Estimated by a model fitted to DFT

| crystal | space group | case | functional | remark | result |
|---|---|---|---|---|---|
| HfO2 (hafnium oxide) | Pca21 | C_i diffusion, polar orthorhombic, neutral charge state | ML-predicted HSE06 | - | migration barrier 1.59 eV |
| wurtzite gallium nitride | P63mc | Hf–Cd complex (Hf_Ga–Cd_Ga) | ML-HSE06 | - | binding energy (positive if bound) for neutral pair from neutral constituents 3.29 eV |
| alpha-quartz silica | - | Sr–C complex (Sr_Si–C_Si) | ML-estimated HSE06 | shallow levels aren't counted | E_c − ε(-1/-2) 4.21 eV |
| zincite (zinc oxide) | - | H–Y complex (H_i–Y_Zn) | ML-HSE06 | - | binding energy (positive if bound) for Y_Zn^+1 + H_i^+1 + 2 e⁻ -> (Y_Zn-H_i)^0 -0.24 eV |
| zinc-blende ZnS | F-43m | Be on Zn's site next to interstitial Li | ML-predicted HSE06 | shallow levels aren't counted | E_c − ε(+1/-1) 0.2 eV |
| zinc-blende silicon carbide | - | O–Be complex (O_C–Be_Si) | estimated HSE06 | - | binding energy (positive if bound) for Fermi energy at the conduction band edge 3.1 eV |
| CaF2 (calcium fluoride) | Fm-3m | In_i diffusion, fluorite-type, 1+ charge state | ML-predicted r²SCAN | - | migration barrier 1.11 eV |
| sapphire (alumina) | - | Fe–F complex (Fe_i–F_O) | ML-predicted HSE06 | - | binding energy (positive if bound) for F_O^-1 + Fe_i^0 + 2 e⁻ -> (F_O-Fe_i)^-3 1.43 eV |
| AlN (aluminum nitride) | P63mc | vacancy-assisted diffusion of substitutional P on N sites, wurtzite, 1- charge state | estimated r²SCAN | - | migration barrier 4.89 eV |
| hexagonal lanthanum oxide | - | Mn–F complex (Mn_i–F_O) | surrogate HSE06 | - | binding energy (positive if bound) for F_O^+1 + Mn_i^0 -> (F_O-Mn_i)^+1 0.11 eV |
| cubic O3Sc2 | - | Sc monovacancy next to Sc-site Na | ML-HSE06 | - | binding energy (positive if bound) for Na_Sc^-2 + V_Sc^-1 -> (Na_Sc-V_Sc)^-3 0.28 eV |
| anatase titanium dioxide | I41/amd | S–I complex (S_O–I_O) | ML-predicted HSE06 | shallow levels aren't counted | ε(+3/+1) − E_v 2.22 eV |